ML-r2SCAN gives Ba$_2$Cd$_2$O$_2$TeS (space group Pbcm, orthorhombic) (at 300 K) a monoisotopic lattice thermal conductivity of 1.5 W/(m K).
ML-r2SCAN predicts that CsSrSbO$_3$ (space group P2$_1$3, cubic) (temperature: 300) has an average lattice thermal conductivity κ$_L$ at room temperature without isotope scattering (Boltzmann transport equation, r2SCAN) of 0.7 W/(m K).
ML-r2SCAN+rVV10 predicts that BaY2SnSe6 (space group P-1) (at 300 K) has a monoisotopic lattice thermal conductivity of 1.0 W/(m K).
ML-r2SCAN gives Y$_7$FeH$_{16}$Se$_4$ (space group R$\bar{3}$m, rhombohedral) an average lattice thermal conductivity κ$_L$ at room temperature without isotope scattering (Boltzmann transport equation, r2SCAN) of 7 W/(m K).
ML-r2SCAN+rVV10 gives Be$_3$Zn$_7$Hg$_3$Te$_4$Se$_9$ (space group P$\bar{1}$, triclinic) an average lattice thermal conductivity κ$_L$ at room temperature without isotope scattering (Boltzmann transport equation, r2SCAN) of 1.7 W/(m K).
ML-r2SCAN gives CsY(SeO$_3$)$_2$ (space group Pnma, orthorhombic) an average lattice thermal conductivity κ$_L$ at room temperature without isotope scattering (Boltzmann transport equation, r2SCAN) of 1.0 W/(m K).
ML-r2SCAN predicts that ordered Sn$_{0.75}$Ge$_{0.25}$Te (space group Pm, monoclinic) has an average lattice thermal conductivity κ$_L$ at room temperature without isotope scattering (Boltzmann transport equation, r2SCAN) of 1.4 W/(m K).
ML-r2SCAN predicts that GaSb3(PO4)6 (space group R3) (at 300 K) has a monoisotopic lattice thermal conductivity of 2.0 W/(m K).
ML-r2SCAN gives SrSO$_4$ (space group P2$_1$/c, monoclinic) (at 300 K) a monoisotopic lattice thermal conductivity of 1.6 W/(m K).
ML-r2SCAN predicts that Pd3V2S8 (space group Pbam) (temperature: 300) has an average lattice thermal conductivity κ$_L$ at room temperature without isotope scattering (Boltzmann transport equation, r2SCAN) of 10 W/(m K).
ML-r2SCAN predicts that LaAl$_4$C$_3$N (space group P$\bar{1}$, triclinic) has an average lattice thermal conductivity κ$_L$ at room temperature without isotope scattering (Boltzmann transport equation, r2SCAN) of 9 W/(m K).
ML-r2SCAN predicts that Bi$_3$Al$_5$S$_{12}$ (space group Ia$\bar{3}$d, cubic) (at 300 K) has a monoisotopic lattice thermal conductivity of 0.8 W/(m K).
ML-r2SCAN gives PbTiO4 (space group Imma) (temperature: 300) an average lattice thermal conductivity κ$_L$ at room temperature without isotope scattering (Boltzmann transport equation, r2SCAN) of 5 W/(m K).
ML-r2SCAN predicts that AgZn$_3$InS$_5$ (space group P$\bar{1}$, triclinic) has an average lattice thermal conductivity κ$_L$ at room temperature without isotope scattering (Boltzmann transport equation, r2SCAN) of 3.1 W/(m K).
ML-r2SCAN+rVV10 gives Rb$_2$Se (space group Pnma, orthorhombic) (temperature: 300) an average lattice thermal conductivity κ$_L$ at room temperature without isotope scattering (Boltzmann transport equation, r2SCAN) of 0.5 W/(m K).
ML-r2SCAN+rVV10 gives PbLuAuS$_3$ (space group Cmcm, orthorhombic) (temperature: 300) an average lattice thermal conductivity κ$_L$ at room temperature without isotope scattering (Boltzmann transport equation, r2SCAN) of 1.0 W/(m K).
ML-r2SCAN gives AcLa3SiO8 (space group P21/c) (at 300 K) a monoisotopic lattice thermal conductivity of 1.8 W/(m K).
ML-r2SCAN predicts that Er$_2$ZrS$_5$ (space group Pnma, orthorhombic) has an average lattice thermal conductivity κ$_L$ at room temperature without isotope scattering (Boltzmann transport equation, r2SCAN) of 3.2 W/(m K).
ML-r2SCAN gives KOsBeH7 (space group P1) an average lattice thermal conductivity κ$_L$ at room temperature without isotope scattering (Boltzmann transport equation, r2SCAN) of 1.8 W/(m K).
ML-r2SCAN gives Ca3Mg3N4 (space group I41/amd) (at 300 K) a monoisotopic lattice thermal conductivity of 5 W/(m K).
ML-r2SCAN gives ZnCu3Hg2F12 (space group I4/mcm) (at 300 K) a monoisotopic lattice thermal conductivity of 1.4 W/(m K).
ML-r2SCAN predicts that KSc$_3$Hf$_2$N$_6$ (space group P$\bar{3}$m1, trigonal) has an average lattice thermal conductivity κ$_L$ at room temperature without isotope scattering (Boltzmann transport equation, r2SCAN) of 13 W/(m K).
ML-r2SCAN gives Na$_9$YIn$_2$S$_9$ (space group Pca2$_1$, orthorhombic) an average lattice thermal conductivity κ$_L$ at room temperature without isotope scattering (Boltzmann transport equation, r2SCAN) of 0.8 W/(m K).
ML-r2SCAN gives Na$_2$ZrGe$_2$O$_7$ (space group P$\bar{1}$, triclinic) (at 300 K) a monoisotopic lattice thermal conductivity of 1.7 W/(m K).
ML-r2SCAN+rVV10 gives Fe$_{15}$RuP$_{64}$ (space group C2, monoclinic) (temperature: 300) an average lattice thermal conductivity κ$_L$ at room temperature without isotope scattering (Boltzmann transport equation, r2SCAN) of 26 W/(m K).
ML-r2SCAN gives BaThS3 (space group Pnma) an average lattice thermal conductivity κ$_L$ at room temperature without isotope scattering (Boltzmann transport equation, r2SCAN) of 1.4 W/(m K).
ML-r2SCAN+rVV10 predicts that Cd2CeSe4 (space group I-4, tetragonal) has an average lattice thermal conductivity κ$_L$ at room temperature without isotope scattering (Boltzmann transport equation, r2SCAN) of 1.8 W/(m K).
ML-r2SCAN gives FrPdH (space group Cmcm, orthorhombic) an average lattice thermal conductivity κ$_L$ at room temperature without isotope scattering (Boltzmann transport equation, r2SCAN) of 1.2 W/(m K).
ML-r2SCAN predicts that BaZnSi$_3$P$_4$ (space group P2$_1$/m, monoclinic) (at 300 K) has a monoisotopic lattice thermal conductivity of 3.0 W/(m K).
ML-r2SCAN predicts that Zr$_3$CrN$_6$ (space group Cmc2$_1$, orthorhombic) has an average lattice thermal conductivity κ$_L$ at room temperature without isotope scattering (Boltzmann transport equation, r2SCAN) of 6 W/(m K).
ML-r2SCAN+U gives CoC$_4$O$_4$·4H$_2$O (space group C2/c, monoclinic) (at 300 K) a monoisotopic lattice thermal conductivity of 2.1 W/(m K).
ML-r2SCAN+rVV10 predicts that Ga$_2$GeAs$_2$ (space group I$\bar{4}$3d, cubic) has an average lattice thermal conductivity κ$_L$ at room temperature without isotope scattering (Boltzmann transport equation, r2SCAN) of 31 W/(m K).